Estimated by a model fitted to DFT

estimated DFT-HSE06 run on Si, defect pair of a sodium interstitial and a substitutional zinc impurity finished: pairing energy (positive = bound) for neutral defects = 1.58 eV
ML-predicted DFT-HSE06 run on monoclinic HfO2 (P21/c), Sc on Hf's site next to interstitial Ni (remark: shallow levels aren't counted) finished: (+2/+1) double donor level above the valence band = 1.37 eV
ML-DFT-HSE06 run on β-Si3N4 (P63/m), C on N's site next to Y on Si's site (remark: shallow levels aren't counted) finished: (−1/−2) double acceptor level above the valence band = 3.13 eV
estimated DFT-HSE06 run on 4H-SiC (#186), defect pair of a platinum substitutional on carbon and a palladium substitutional on silicon (remark: shallow levels aren't counted) finished: (+1/0) donor level above the valence band = 1.01 eV
ML-predicted DFT-HSE06 run on GaAs, defect pair of an oxygen substitutional on arsenic and a cadmium substitutional on gallium finished: pairing energy (positive = bound) for Fermi energy at mid-gap = 1.02 eV
surrogate DFT-HSE06 run on AlN, defect pair of a zinc substitutional on aluminum and a silicon substitutional on nitrogen (remark: shallow levels aren't counted) finished: (+1/0) donor level above the valence band = 1.93 eV
ML-estimated DFT-r2SCAN run on CdTe, nitrogen hopping between interstitial positions, singly negative finished: migration barrier = 0.95 eV
ML-predicted DFT-HSE06 run on ZrO₂ (#137), cobalt hopping between interstitial positions, tetragonal, singly positive finished: migration barrier = 1.9 eV
ML-estimated DFT-HSE06 run on bixbyite In₂O₃ (#206), defect pair of a gallium substitutional on indium and a beryllium substitutional on indium finished: pairing energy (positive = bound) for (Be(In)-Ga(In))[+1] formed from Be(In)[+1] + Ga(In)[0] = 0.23 eV
ML-DFT-HSE06 run on hexagonal La₂O₃ (#164), defect pair of a germanium substitutional on lanthanum and a chlorine substitutional on oxygen (remark: shallow levels aren't counted) finished: (+2/0) transition level above the valence band = 3.36 eV
ML-DFT-r2SCAN run on ZnSe (F-43m), In migration by the vacancy mechanism, zinc-blende, on Zn's site, paired with a vacancy of Zn, charge -1 finished: migration barrier = 1.58 eV
ML-DFT-HSE06 run on GaN, defect pair of a phosphorus substitutional on nitrogen and a lanthanum substitutional on gallium finished: pairing energy (positive = bound) for (La(Ga)-P(N))[+2] formed from La(Ga)[+1] + P(N)[+1] = 0.35 eV